| formula | method | remark | formation energy E_f [eV per atom] |
|---|---|---|---|
| a-Ta0.65Ti0.23Si0.12O2.325 | ML-r2SCAN+rVV10 | a learned potential made the glass | -3.1 |
| a-Si0.53La0.28P0.19O1.955 | ML-r2SCAN+rVV10 | a learned potential made the glass | -3.1 |
| amorphous Sb27Si14Se59 | ML-r2SCAN+rVV10 | a learned potential made the glass | -0.3 |
| amorphous Cr39Ge38Sr23 oxide | ML-r2SCAN+rVV10 | a learned potential made the glass | -2.3 |